formula; functional; unrelaxed work of adhesion [J m-2]
ML PtSe2 in contact with Sn(101); ML-r2SCAN+rVV10; 0.48
monolayer WSe2 on RuO2(110); ML-r2SCAN+rVV10; 0.42
monolayer MoSi2N4 on Pb(110); ML-r2SCAN+rVV10; 0.29
ML TiS3 in contact with Al(110); ML-r2SCAN+rVV10; 2.09
monolayer MoSi2N4 on Td-MoTe2; ML-r2SCAN+rVV10; 0.27
ML HfS2 in contact with Ir(111); ML-r2SCAN+rVV10; 1.37
ML HfS2 in contact with Pb(111); ML-r2SCAN+rVV10; 0.48
ML WSSe (S side down) in contact with Ag(111); ML-r2SCAN+rVV10; 0.65
monolayer PtSe2 on Pt3Sn(111); ML-r2SCAN+rVV10; 1.20
ML HfS2 in contact with NbC(100); ML-r2SCAN+rVV10; 0.94
monolayer α-In2Se3 (tetrahedral In down) on ZrN(100); ML-r2SCAN+rVV10; 1.58
ML SnS2 in contact with NbC(100); ML-r2SCAN+rVV10; 1.09
monolayer WSSe (S side down) on Ni(111); ML-r2SCAN+rVV10; 1.26
monolayer Bi2Te3 on TaN(100); ML-r2SCAN+rVV10; 1.54
monolayer phosphorene on Ni(100); ML-r2SCAN+rVV10; 4.22
monolayer PdSe2 on 1T-TaS2; ML-r2SCAN+rVV10; 0.29
ML GaS in contact with CuZn(110); ML-r2SCAN+rVV10; 0.30
ML MoSSe (Se side down) in contact with In(001); ML-r2SCAN+rVV10; 0.41
ML MoTe2 in contact with NiSi2(111); ML-r2SCAN+rVV10; 0.44
ML SnSe2 in contact with CoSi2(111); ML-r2SCAN+rVV10; 1.18
monolayer PdS2 on Cu(110); ML-r2SCAN+rVV10; 1.32
ML Sb2Te3 in contact with Ru(0001); ML-r2SCAN+rVV10; 1.99
ML SnS2 in contact with Pd(100); ML-r2SCAN+rVV10; 2.22
ML MoSe2 in contact with NiSi2(111); ML-r2SCAN+rVV10; 0.39